Approximate values from a learned model for real and hypothetical materials (not simulated directly)

formula & theory & remark & effective work function [eV] \\
\hline
Ni3Be on amorphous SiO2 & ML-r2SCAN & a learned potential made the glass; this method failed a lab check & 4.40 \\
crystalline MoRu gate electrode on HfO$_2$ & ML-r2SCAN & a learned potential made the glass; this method failed a lab check & 4.21 \\
largely disordered MgZn on amorphous ZrO2 & ML-r2SCAN & a learned potential made the glass; this method failed a lab check & 3.51 \\
crystalline Ta$_3$Lu gate electrode on HfO$_2$ & ML-r2SCAN & a learned potential made the glass; this method failed a lab check & 3.57 \\
TiV gate electrode on Al$_2$O$_3$, with 2 O/nm² at the interface & ML-r2SCAN & a learned potential made the glass; this method failed a lab check & 3.70 \\
Pd$_3$Zr gate electrode on Al$_2$O$_3$, with 7 O/nm² at the interface & ML-r2SCAN & a learned potential made the glass; this method failed a lab check & 5.36 \\
crystalline Ni$_3$Ir gate electrode on Al$_2$O$_3$ & ML-r2SCAN & a learned potential made the glass; this method failed a lab check & 4.99 \\
Mg$_3$In gate electrode on SiO$_2$ & ML-r2SCAN & a learned potential made the glass; this method failed a lab check & 3.45 \\